Estimates, from a fitted model

Columns: ML-estimated refraction index; ML-estimated Debye temperature θ_D [K]; ML-estimated Young's modulus E [GPa]; ML-estimated compression modulus [GPa]; ML-estimated forbidden gap [eV]
SnH8N2F6 | 1.44 330 31.9 21.7 6.9
Cu3As6O14 | 1.86 279 45.4 32.2 2.5
KPdCl3 | 1.90 179 21.5 19.3 2.1
Mg0.9Zn0.1C2PbO6 | 1.87 374 93 84 4.7
SrBiO2(NO3) | 1.89 256 50.1 45.7 3.1
MnGe2(BO4)2 | 1.75 592 168 138 4.5
CoGaBO4 | 1.89 625 219 183 3.6
YFeSeO2 | 2.54 317 114 90 1.2